Machine-learning estimates, not calculations

ML-estimated r2SCAN+rVV10 gives Pm-3m Ti3AlN(110) covered by I41md NbAs(001) a work of separation W_sep of 4.46 J m-2.

ML-estimated r2SCAN+rVV10 gives Cmcm TaB(010) on Fm-3m NiSi2(110) a work of separation W_sep of 4.19 J m-2.

ML-estimated r2SCAN+rVV10 gives R-3c Ga2O3(0001) covered by P-6m2 TaN(11-20) (remark: this method failed a lab check: work of separation) a work of separation W_sep of 2.61 J m-2.

ML-estimated r2SCAN+rVV10 predicts that Fm-3m HfO2(110) on P-4m2 Ga2AsP(100) [zincblende (110)] has a work of separation W_sep of 1.05 J m-2.

ML-estimated r2SCAN+rVV10 predicts that I-43d Y2C3(100) on P4/nmm NdOBr(001) (remark: this method failed a lab check: work of separation) has a work of separation W_sep of 0.62 J m-2.

ML-estimated r2SCAN+rVV10 gives Im-3m Mo(111) on P-3m1 CaCd2P2(10-11) (remark: this method failed a lab check: work of separation) a work of separation W_sep of 2.64 J m-2.

ML-estimated r2SCAN+rVV10 gives P-4m2 AlInAs2(100) [zincblende (110)] on Fd-3m MgRh2O4(110) a work of separation W_sep of 2.9 J m-2.

ML-estimated r2SCAN+rVV10 gives P63/mmc Zn(10-10) covered by Im-3m W(100) a work of separation W_sep of 3.65 J m-2.